# Surrogate-model predictions for materials that may not exist (not simulated directly)

an ML model of the study of adsorption in HSE06+D4 (starting from r2SCAN's structures) predicts that the (111) facet of YNi3Zn9 in C2/m, #12 has a ΔE_F* (HSE06+D4) of -1.7 eV.